Surrogate-model predictions

Compound, Method, Remark, Work of separation [J/m²]
CaZrO3(010) [Pnma] on a CeO2(110) [Fm-3m] substrate, surrogate r2SCAN+rVV10, -, 1.56
BaTiF6(11-20) [R-3m] on a Cu2ZnSiS4(010) [Pmn21] substrate, surrogate r2SCAN+rVV10, -, 0.28
Hf5Te4(110) [I4/m] on a CaZn2P2(10-11) [P-3m1] substrate, surrogate r2SCAN+rVV10, this method failed a lab check: work of separation, 0.86
Zr9S2(101) [I41/amd] on a Mo(110) [Im-3m] substrate, surrogate r2SCAN+rVV10, -, 3.93
Nb(100) [Im-3m] on a Mo(110) [Im-3m] substrate, surrogate r2SCAN+rVV10, -, 4.76
Pt3Ge2(001) [Pnma] on a TiSi2(111) [Fddd] substrate, surrogate r2SCAN+rVV10, -, 2.07
CuAu(101) on ZrSiO4(101) (zircon structure), surrogate r2SCAN+rVV10, this method failed a lab check: a work of adhesion's change between two substrates, 1
P42/mnm Ti2N(110) on Fm-3m Ag(110), surrogate r2SCAN+rVV10, -, 3.01